Estimates for ideal, clean interfaces

With ML-estimated r2SCAN+rVV10, we obtain for the ZrH$_{2}$(101)/NbPd$_{3}$(101) interface a separation work of 2.72 J/m2.
Calculations on P63/mmc Lu(10-11) on Fm-3m YH2(111) with ML-estimated r2SCAN+rVV10 yield a separation work of 1.94 J/m2.
Calculations on the NiSb$_{2}$(010)/BaPd(010) interface with ML-estimated r2SCAN+rVV10 yield a separation work of 1.44 J/m2.
With ML-estimated r2SCAN+rVV10, we obtain for the Nb(100)/TlCl(110) interface (remark: this method failed a lab check: work of separation) a separation work of 1.38 J/m2.
Calculations on the MnSb(10$\bar{1}$0)/Hf$_{3}$Te$_{2}$(001) interface with ML-estimated r2SCAN+rVV10 yield a separation work of 0.29 J/m2.
With ML-estimated r2SCAN+rVV10, we obtain for the Cu$_{2}$GeTe$_{3}$(010)/Cu$_{2}$CdSiTe$_{4}$(110) interface (remark: this method failed a lab check: work of separation) a separation work of 0.63 J/m2.
With ML-estimated r2SCAN+rVV10, we obtain for the δ-NbN(100)/Ba$_{2}$ZnN$_{2}$(110) interface (remark: this method failed a lab check: work of separation) a separation work of 1.43 J/m2.
Calculations on Fd-3m LiGa(111) on Fd-3m Si(100) with ML-estimated r2SCAN+rVV10 (remark: this method failed a lab check: work of separation) yield a separation work of 1.7 J/m2.
With ML-estimated r2SCAN+rVV10, we obtain for the Hf$_{5}$Ge$_{3}$(10$\bar{1}$1)/Pt$_{2}$Si(100) interface a separation work of 3.66 J/m2.
With ML-estimated r2SCAN+rVV10, we obtain for the WO$_{3}$(001)/Ta$_{2}$O$_{5}$(110) interface a separation work of 0.3 J/m2.
With ML-estimated r2SCAN+rVV10, we obtain for the Ir$_{2}$P(110)/CaS(100) interface (remark: this method failed a lab check: work of separation) a separation work of 1.05 J/m2.
With ML-estimated r2SCAN+rVV10, we obtain for the Be(0001)/KNdTe$_{2}$(0001) interface (remark: this method failed a lab check: work of separation) a separation work of 0.37 J/m2.
With ML-estimated r2SCAN+rVV10, we obtain for the CaTiO$_{3}$(010)/TlSbTe$_{2}$(01$\bar{1}$2) interface a separation work of 0.36 J/m2.
Calculations on the Ti$_{5}$Al$_{2}$C$_{3}$(0001)/PtSi(011) interface with ML-estimated r2SCAN+rVV10 yield a separation work of 4.05 J/m2.
With ML-estimated r2SCAN+rVV10, we obtain for the NbAu$_{2}$(10$\bar{1}$0)/CoAsS(010) interface (remark: this method failed a lab check: work of separation) a separation work of 3.11 J/m2.
Calculations on the TiTc(110)/Ti$_{2}$C(100) interface with ML-estimated r2SCAN+rVV10 yield a separation work of 4.02 J/m2.
With ML-estimated r2SCAN+rVV10, we obtain for the cubic ZrO$_{2}$(111)/Ba$_{3}$P$_{2}$O$_{8}$(0001) interface a separation work of 0.52 J/m2.
Calculations on the Ti$_{2}$O$_{3}$(01$\bar{1}$2)/CoSi$_{2}$(110) interface with ML-estimated r2SCAN+rVV10 yield a separation work of 1.76 J/m2.
Calculations on the Ta$_{2}$Se(001)/HfRu(100) interface with ML-estimated r2SCAN+rVV10 yield a separation work of 2.5 J/m2.
With ML-estimated r2SCAN+rVV10, we obtain for the FeRh(110)/CoSi(100) interface a separation work of 3.92 J/m2.
Calculations on Au(001) on O-ended PdCoO2(0001) (delafossite structure) with ML-estimated r2SCAN+rVV10 (remark: this method has passed no lab check, and failed one on pairs that react) yield an ideal work of separation (W$_{sep}$) of 1.95 J/m2.
With ML-estimated r2SCAN+rVV10, we obtain for the Tl(10$\bar{1}$1)/MgCl$_{2}$(0001) interface (remark: this method failed a lab check: work of separation) a separation work of 0.24 J/m2.
Calculations on the Nb$_{5}$N$_{6}$(10$\bar{1}$2)/Ta$_{6}$S(001) interface with ML-estimated r2SCAN+rVV10 yield a separation work of 4.82 J/m2.
Calculations on the Bi$_{4}$Ge$_{3}$O$_{12}$(110)/Dy$_{2}$O$_{3}$(110) interface with ML-estimated r2SCAN+rVV10 yield a separation work of 1.95 J/m2.